Machine-learning estimates, not calculations

We ran estimated HSE06 on a complex of an Al_Si substitution and Ge substituting for Si in orthorhombic Si2N2O and found that its charge-conserving binding energy for Al_Si(-1) + Ge_Si(0) → Al_Si–Ge_Si(-1) is 0.04 eV.

When a complex of Sn replacing a Ga atom and a Be_i interstitial in wurtzite GaN is calculated with ML-HSE06, the pair binding energy for a Fermi level at the conduction band's bottom is 0.06 eV.

We ran estimated HSE06 on Na on Mo's site next to Nb on Mo's site in 2H-MoS2 (P63/mmc) and found that its reaction energy gain for Na_Mo(-2) + Nb_Mo(-1) → Na_Mo–Nb_Mo(-3) is -0.66 eV.

We ran ML-estimated HSE06 on a complex of substitutional Al on the Si site and substitutional Ca on the Si site at nearest-neighbour separation in zircon, ZrSiO4 and found that its pair binding energy (Al_Si(0) + Ca_Si(+2) → Al_Si–Ca_Si(+2)) is 0.61 eV.

When the Ba_Hf-H_i pair in polar orthorhombic HfO2 is calculated with ML-HSE06 (remark: shallow levels aren't counted), the ε(+2/+1) − E_V is 0.62 eV.

We ran surrogate HSE06 on the I_Si-Cu_i pair in silicon (remark: shallow levels aren't counted) and found that its E(+3/+2) − E_VBM is 0.02 eV.

When interstitially diffusing As carrying total charge +3 in Y3Al5O12 (garnet) is calculated with ML-estimated r2SCAN, the migration enthalpy is 1.25 eV.

We ran ML-estimated r2SCAN on B_Ga + V_Ga complex [+1] in zinc-blende GaSb and found that its migration barrier is 1.98 eV.

We ran estimated HSE06 on the complex formed by Zn substituting for Al and a vanadium interstitial defect in AlN (aluminum nitride) (remark: shallow levels aren't counted) and found that its charge-state transition level (+2/+1) referenced to the VBM is 2.25 eV.

When Te occupying one As site as a nearest neighbour of one Ca atom in place of a host Ga atom in zinc-blende GaAs (F-43m) is calculated with estimated HSE06, the charge-conserving binding energy for Ca_Ga(-1) + Te_As(+1) → Ca_Ga–Te_As(0) is 0.43 eV.

When the nearest-neighbour configuration of an empty F lattice site and O at a site normally held by F in fluorite CaF2 is calculated with surrogate HSE06, the binding energy in the neutral charge state is 4.5 eV.

When Al on Hf's site next to Sr on Hf's site in Hf0.5Zr0.5O2 in hafnia's polar orthorhombic form, with Hf and Zr in alternate (001) planes is calculated with ML-HSE06, the binding energy (positive if they attract) (Al_Hf(-1) + Sr_Hf(-2) → Al_Hf–Sr_Hf(-3)) is 0.09 eV.